Neural-network predictions for possibly hypothetical materials.

AuSO4·2H2O (C2/c) by ML-r²SCAN and r²SCAN+rVV10 → static dielectric constant κ 5.91
Bi2NdO4Cl (Cc) by ML-r2SCAN (remark: without LO-TO splitting) → highest optical phonon frequency at Γ 552 1/cm
W3Cu gate on a-HfO2, with 4.5 interfacial O atoms per nm² by ML-r2SCAN (remark: a learned potential made the glass) → unrelaxed W_sep 3.07 J m-2
calcium zirconate (CaZrO3) (R-3), neutral missing oxygen atom (VO), μ_O at the O-rich limit by ML-r2SCAN → ΔE_f 7.04 eV
amorphous 68.8TiO2-23.7BaO-7.5Nb2O5 (mol%) by ML-r²SCAN+rVV10 (remark: a learned potential made the glass) → formation energy E_f -3.31 eV per atom
InCd3Rb2 (Pmma) by ML-r2SCAN → Drude plasma energy ħΩ_p 2.81 eV
Al0.25Ga0.75Sb/Al0.875Ga0.125Sb on InP(001) by ML-HSE06 with spin–orbit coupling (remark: this method failed a lab check) → VBO (Al0.25Ga0.75Sb − Al0.875Ga0.125Sb) 0.29 eV
GaZn3Ir4Os4Ta3Ti (P-43m) by ML-r2SCAN → shear modulus of elasticity 126 GPa
amorphous 69.4La2O3-15.7Al2O3-14.8SiO2 (mol%) by an ML model of a learned potential → mass density 5.46 g/cm³
CdSi2Se2 (P-3m1) by ML-r²SCAN+rVV10 → shear modulus of elasticity 22.8 GPa
PtCs2C2 (P-3m1), for T = 300 K by ML-r2SCAN → monoisotopic lattice thermal conductivity 6.0 W/(m·K)
InFr2SbCl6 (111) (Fm-3m) by ML-r²SCAN+rVV10 → ionization potential (IP) 4.64 eV
Hf11WN16 (P-6m2) by ML-HSEsol → predicted band gap 0.49 eV
SnAu2Ag4 (C2/m), neutral missing gold atom (VAu), μ_Au at the Au-rich limit by ML-r2SCAN → ΔE_f 0.60 eV
H23C17N21O14 (C2/c) by ML-r²SCAN+rVV10 → electron effective mass 13.9 m_e
tetragonal BAsO4(100) with a cubic InP(100) overlayer by ML-r²SCAN+rVV10 with HSE06 band edges → VBO (InP − BAsO4) 4.97 eV
MoNi3 on top of 4H-SiC(0001) by ML-r²SCAN with HSE06 band edges (remark: this method failed a lab check) → n-type barrier height 1.50 eV
rhombohedral Sb(0001)/cubic CaS(100) contact by ML-r²SCAN+rVV10 with HSE06 band edges (remark: this method failed a lab check) → n-type barrier height 2.05 eV
film of Zn(0001) on TiO2-terminated SrTiO3(001) by ML-r²SCAN+rVV10 with HSE06 band edges → n-type barrier height 0.25 eV
AlMnIr2 (10-2) (C2/c) by ML-r2SCAN → WF 4.81 eV
barium zinc fluoride (BaZnF4) (I41/a) by ML-r2SCAN → predicted band gap 6.05 eV
CoTc3 (Pmmn) by ML-r2SCAN → room-temperature resistivity 27.3 μΩ-cm
ZrSiSe/1L GeS by ML-r²SCAN+rVV10 → unrelaxed work of adhesion 0.30 J m-2
amorphous Ti44Nb31Zr8Si17 alloy by ML-r2SCAN (remark: a learned potential made the glass) → mass density 5.94 g/cm³